{"formula": "Cs3SbO4", "sg": "P2/c", "case": "(1 0 -1) face", "xc": "ML-r²SCAN", "E_vac − E_VBM [eV]": 3.22}
{"formula": "BiCaNa", "sg": "P4/nmm", "case": "(1 0 1) face", "xc": "ML-r2SCAN+rVV10", "E_vac − E_VBM [eV]": 3.19}
{"formula": "PdSr2RaF8", "sg": "I4/mmm", "case": "(1 0 5) face", "xc": "ML-r²SCAN", "E_vac − E_VBM [eV]": 6.05}
{"formula": "Sc2CaS4", "sg": "P2/m", "case": "(1 1 1) face", "xc": "ML-r2SCAN+rVV10", "E_vac − E_VBM [eV]": 5.68}
{"formula": "SrCuS2O8", "sg": "P-1", "case": "(1 1 -2) face", "xc": "ML-r2SCAN+rVV10", "E_vac − E_VBM [eV]": 7.45}
{"formula": "Nb2TiON4", "sg": "Cmcm", "case": "(0 0 1) face", "xc": "ML-r²SCAN", "E_vac − E_VBM [eV]": 5.67}
{"formula": "TlScTe3", "sg": "C2/m", "case": "(2 0 -1) face", "xc": "ML-r²SCAN", "E_vac − E_VBM [eV]": 4.80}
{"formula": "BiLiCs2Cl6", "sg": "Fm-3m", "case": "(1 1 1) face", "xc": "ML-r2SCAN+rVV10", "E_vac − E_VBM [eV]": 6.13}
{"formula": "Li4FeIrO6", "sg": "C2", "case": "(100) surface", "xc": "ML-r2SCAN+rVV10", "E_vac − E_VBM [eV]": 4.13}
{"formula": "AgMg2InTe4", "sg": "I-42m", "case": "(102) surface", "xc": "ML-r2SCAN+rVV10", "E_vac − E_VBM [eV]": 5.60}
{"formula": "AlAsO3", "sg": "C2/c", "case": "(111) surface", "xc": "ML-r2SCAN+rVV10", "E_vac − E_VBM [eV]": 6.22}
{"formula": "Be4SiP4", "sg": "P-42m", "case": "(1 0 0) face", "xc": "ML-r2SCAN+rVV10", "E_vac − E_VBM [eV]": 5.24}
{"formula": "ZrSiO4", "sg": "I41/amd", "case": "(100) surface", "xc": "ML-r²SCAN", "E_vac − E_VBM [eV]": 7.75}
{"formula": "TlMg2NaSBr6", "sg": "C2/c", "case": "(1 1 -1) face", "xc": "ML-r2SCAN+rVV10", "E_vac − E_VBM [eV]": 6.69}
{"formula": "Ca8As2O5", "sg": "P21/c", "case": "(1 0 -1) face", "xc": "ML-r²SCAN", "E_vac − E_VBM [eV]": 2.58}
{"formula": "Al6Mg5O14", "sg": "Pmma", "case": "(1 0 1) face", "xc": "ML-r²SCAN", "E_vac − E_VBM [eV]": 5.79}
{"formula": "Ga2Te5 (digallium pentatelluride)", "sg": "P21/c", "case": "(0 0 1) face", "xc": "ML-r2SCAN+rVV10", "E_vac − E_VBM [eV]": 5.13}
{"formula": "Sr6LiO6I", "sg": "R-3", "case": "(3-2-12) face", "xc": "ML-GGA-PBEsol", "E_vac − E_VBM [eV]": 3.82}
{"formula": "SrAs2O6", "sg": "P-31m", "case": "(10-11) face", "xc": "ML-r²SCAN", "E_vac − E_VBM [eV]": 7.20}
{"formula": "Ho2TeSe2", "sg": "P-3m1", "case": "(0001) surface", "xc": "ML-r²SCAN", "remark": "4f levels left out", "E_vac − E_VBM [eV]": 6.27}
{"formula": "Sr3OAsN2", "sg": "P212121", "case": "(1 0 0) face", "xc": "ML-r2SCAN+rVV10", "E_vac − E_VBM [eV]": 2.56}
{"formula": "Si3N4 (silicon nitride)", "sg": "Imma", "case": "(1 1 0) face", "xc": "ML-r²SCAN", "E_vac − E_VBM [eV]": 6.17}
{"formula": "Hg4SSe3", "sg": "I-42m", "case": "(1 0 1) face", "xc": "ML-r²SCAN", "E_vac − E_VBM [eV]": 5.57}
{"formula": "FeAl3Np3K18O24", "sg": "Cmc21", "case": "(1 1 0) face", "xc": "ML-r2SCAN+U", "E_vac − E_VBM [eV]": 2.93}